Estimates, from a fitted model

Columns: ML-estimated lattice constant a [angstroms]; ML-estimated formation energy [eV/at.]; ML-estimated atomic volume Ω [Å^3]; ML-estimated bulk modulus [GPa]
cubic Ag3CrTe4 [P-43m] | 6.73, -0.12, 30.1, 22.0
Tm2Zr2Se7 [Fd-3m] | 10.75, -1.8, 24.7, 63
GdSiAu [P63mc] | 4.278, -0.8, 20.4, 101
tetragonal NdGa3Pd [I4/mmm] | 4.287, -0.77, 18.75, 94
cubic SrCu3Ge4O12 [Im-3] | 7.34, -1.8, 9.72, 215
hexagonal Au1.83Mn0.17P [P-62m] | 7.60, -0.06, 17.63, 107
tetragonal Rb4.7Fe1.66Ti3.3O16 [I4/m] | 8.40, -2.3, 16.38, 49.0
cubic NaInAg2F6 [Fm-3m] | 7.60, -2.1, 14.20, 53
trigonal K2Ge2Sr2O7 [P-3] | 7.60, -2.5, 16.73, 58
cubic NdFe4Mn3O12 [Im-3] | 8.31, -2.1, 10.36, 191
cubic Co0.86Ni0.14Sb3 [Im-3] | 9.30, -0.15, 22.9, 96
Mg2FeErAsO3 [P4/nmm] | 3.792, -2.4, 13.36, 104
cubic CeV4Re3O12 [Im-3] | 7.78, -2.3, 10.74, 204
cubic Rb5NCl2 [Fm-3m] | 7.36, -1.1, 36.1, 14.9
tetragonal Ga2Rh [P4/mmm] | 4.877, -0.56, 15.26, 138
tetragonal Sc5CdP [P4/mmm] | 7.66, -0.65, 21.5, 75
hexagonal GdInCl [P-62m] | 5.439, -1.5, 26.1, 47.0
rhombohedral NaNdO2 [R-3m] | 3.745, -3.0, 15.16, 84
cubic Zr3TlAu [Pm-3m] | 5.520, -0.42, 21.4, 116
tetragonal ZrIn3 [I4/mmm] | 4.282, -0.35, 22.2, 79
LaCsH [P-62m] | 6.009, -0.29, 36.6, 12.3
hexagonal Ca5V3O12H [P6_3/m] | 10.01, -2.9, 13.32, 79
hexagonal Nb2P0.4As0.6C [P6_3/mmc] | 3.296, -0.79, 13.80, 222
hexagonal GdHg2 [P6/mmm] | 4.961, -0.53, 23.7, 64